This document contains no calculations or measurements, only machine-learned estimates of what each named method would give. Some random noise has been added.

If estimated HSE06 hybrid DFT is used for La_Sr-Pt_Ti in antiferrodistortive TiSrO3, the resulting Eb (neutral defects, positive if bound) is 2.5 eV.
If you need the impurity-modified work of separation for Pb(001) bonded to C40-type TaSi$_2$(10$\bar{1}$1) with S at a dose of 2.7e14 cm^-2 in between (remark: not checked against measurements), estimated r2SCAN meta-GGA gives 0.9 J/m².
For the minimum segregation energy (interface minus semiconductor interior, at the most favourable site) of substitutional N on the Si site at the boundary between Si(001) and a film of a-Zr$_{0.9}$Al$_{0.1}$O$_{1.95}$ (remark: an idealized interface; a learned potential made the glass), estimated r2SCAN meta-GGA yields about -2.1 eV.
The binding energy of the complex (> 0 is attractive) for neutral pair from neutral constituents for a defect pair of N in an interstitial position and a Zr atom occupying an Al lattice site in θ-Al2O3, according to estimated HSE06 hybrid DFT, is about 4.80 eV.
The estimated HSE06 hybrid DFT prediction for the binding energy E_b (neutral pair from neutral constituents, energy released on pairing) of Sb on Ge's site next to interstitial S in diamond-cubic Ge (Fd-3m) is 0.5 eV.
If you need the work of adhesion (energy per area to part the interface into relaxed surfaces, leaving the impurity where the energy is lower) for Sc(0001) on B-terminated aluminium diboride-type ZrB$_2$(0001) with F at 0.71 monolayer coverage trapped beneath the film (remark: this method has passed no lab check, and failed one on pairs that react), estimated r2SCAN+rVV10 gives 6.2 J/m².
For tugarinovite-type MoO$_2$(100) coated with Sn(100), with 7.3e14 atoms/cm² of Si at the boundary (remark: this method has passed no lab check, and failed one on pairs that react), the estimated r2SCAN+rVV10 relaxed work of separation is 1.1 J/m².
Based on estimated r2SCAN+rVV10, the relaxed work of separation (cost per unit area of detaching the film, with the impurity on the more favourable face) for Os(0001) bonded to TiSi$_2$(010) (C54 type) with 12.3 H atoms per square nanometre in between (remark: this method has passed no lab check, and failed one on pairs that react) is estimated at 2.97 J/m².
Entry for an extra Mo atom between lattice sites in the interfacial region of Pb (fcc)/Si(111) (remark: an idealized interface): estimated r2SCAN meta-GGA best-site segregation energy = -0.7 eV.
The value we adopt for the estimated HSE06 hybrid DFT interstitial trapping energy of germanium containing an interstitial W atom attached to a complex of one vacancy and two S on adjoining lattice sites (remark: all defects neutral) is 2.3 eV.
If you need the work of adhesion (energy per area to part the interface into relaxed surfaces, leaving the impurity where the energy is lower) for an overlayer of La(111) on rock salt-type TaC(110) with H at a coverage of 1.29 ML at the buried interface (remark: this method has passed no lab check, and failed one on pairs that react), estimated r2SCAN+rVV10 gives 3.8 J/m².
With estimated HSE06 hybrid DFT, the cumulative binding energy for a vacant site bordered by two P and two N in substitutional positions in diamond-cubic Ge (Fd-3m) (remark: all defects neutral) is 6.4 eV.
Estimated r2SCAN meta-GGA puts the segregation energy (best interface site versus semiconductor bulk, negative values favour pile-up) for Ge at a site normally held by Si placed at the NiGe (MnP type)-on-Si(001) interface (remark: an idealized interface) at 0.19 eV.
